ML estimates for possibly hypothetical materials (not calculations)

interface between tin (100) and antimony trioxide (100)
functional: ML-r2SCAN+rVV10
remark: this method failed a lab check
work of interfacial separation per unit area: 0.23 J m⁻²

cubic InTiCo2 (Fm-3m)
functional: ML-DFT (r2SCAN)
ΔEf: -0.24 eV atom⁻¹